formula & space group & theory & result \\
\hline
In$_{2}$Mg$_{2}$O$_{5}$ & Ima2, #46 & ML-DFT (r2SCAN) & electronic contribution to the dielectric constant from r2SCAN 3.76 \\
PbInO$_{4}$As & Pnma, #62 & ML-r2SCAN+U and HSE06 & ε$_{inf}$ 4.14 \\
V$_{2}$LiO$_{6}$ & C2/m, #12 & ML-HSE06, on the structure from r2SCAN+U & ε$_{inf}$ 4.43 \\
HgCdTeS & R3m & ML-HSEsol & ε$_{inf}$ 8.4 \\
NaSiB$_{6}$ & Pnma, #62 & ML-DFT (r2SCAN) & electronic contribution to the dielectric constant from r2SCAN 7.46 \\
HfZnCs$_{2}$S$_{4}$ & C2/c, #15 & ML-r2SCAN and r2SCAN+rVV10 & ε$_{inf}$ 3.90 \\
ordered In$_{0.25}$Ga$_{1.75}$O$_{3}$ & P$\bar{1}$, #2 & ML-r2SCANh & ε$_{inf}$ 3.60 \\
AlBiO$_{3}$ & R3c, #161 & ML-r2SCANh & ε$_{inf}$ 5.23 \\
Ge$_{3}$MnS$_{8}$ & Pcca, #54 & ML-hybrid DFT (HSE06) & ε$_{inf}$ 7.18 \\
Ca2NbN3 & C2/c & ML-hybrid DFT (HSE06) & ε$_{inf}$ 5.91 \\
In$_{2}$ScSi$_{33}$BC$_{36}$ & Cm, #8 & ML-DFT (r2SCAN) & electronic contribution to the dielectric constant from r2SCAN 6.87 \\
cadmium indium sulfide & I$\bar{4}$, #82 & ML-DFT (r2SCAN) & electronic contribution to the dielectric constant from r2SCAN 5.43 \\
AgNaCl$_{4}$ & P2$_{1}$/c, #14 & ML-hybrid DFT (HSE06) & ε$_{inf}$ 4.16 \\
Ti$_{2}$Ca$_{3}$O$_{7}$ & Fmm2, #42 & ML-hybrid DFT (HSE06) & ε$_{inf}$ 4.36 \\
Ba$_{10}$As$_{3}$PSe$_{10}$ & P2$_{1}$/c, #14 & ML-DFT (r2SCAN) & electronic contribution to the dielectric constant from r2SCAN 5.83 \\
Mo$_{2}$Bi$_{2}$O$_{7}$ & Pnnm, #58 & ML-hybrid DFT (HSE06) & ε$_{inf}$ 7.86 \\
ZnZrTa2O8 & P-421m & ML-hybrid DFT (HSE06) & ε$_{inf}$ 4.57 \\
TaCu$_{2}$Yb$_{2}$LaSrO$_{10}$ & P$\bar{1}$, #2 & ML-HSE06, on the structure from r2SCAN+U & ε$_{inf}$ 4.35 \\
FeH$_{5}$ & Pbcm, #57 & ML-hybrid DFT (HSE06) & ε$_{inf}$ 5.37 \\
Ag$_{2}$CuOF$_{2}$ & C2/m, #12 & ML-hybrid DFT (HSE06) & ε$_{inf}$ 4.27 \\
Ti$_{4}$La$_{2}$O$_{11}$ & C2/c, #15 & ML-DFT (r2SCAN) & ε$_{inf}$ 4.88 \\
MoFeRa$_{3}$O$_{7}$ & Pc, #7 & ML-PBEsol+U, on the structure from r2SCAN+U & ε$_{inf}$ 5.68 \\
Cr5O12 & Pbcn & ML-HSE06, on the structure from r2SCAN+U & ε$_{inf}$ 4.67 \\
BiAg$_{2}$Sr$_{4}$F$_{17}$ & P2$_{1}$/c, #14 & ML-hybrid DFT (HSE06) & ε$_{inf}$ 2.69 \\
SrLa5F17 & Cm & ML-DFT (r2SCAN) & ε$_{inf}$ 2.63 \\
Tl$_{3}$Sc$_{2}$PrH$_{7}$F$_{19}$ & P2$_{1}$, #4 & ML-hybrid DFT (HSE06) & ε$_{inf}$ 2.28 \\
Be$_{2}$Cs$_{3}$Br$_{9}$ & Cmc2$_{1}$, #36 & ML-r2SCAN+U+rVV10 and HSE06 & ε$_{inf}$ 3.00 \\
ZnCsCl$_{3}$ & C2/c, #15 & ML-hybrid DFT (HSE06) & ε$_{inf}$ 2.67 \\
VY$_{3}$O$_{6}$ & R$\bar{3}$, #148 & ML-PBEsol+U & ε$_{inf}$ 4.32 \\
ScSbO$_{4}$ & Pmmm, #47 & ML-hybrid DFT (HSE06) & ε$_{inf}$ 3.93 \\
wurtz-stannite GaCd$_{2}$AgS$_{4}$ & - & ML-DFT (r2SCAN) & ε$_{inf}$ 5.70 \\
SnMgTl$_{2}$Te$_{4}$ & I$\bar{4}$2m, #121 & ML-r2SCAN and r2SCAN+rVV10 & ε$_{inf}$ 10.5 \\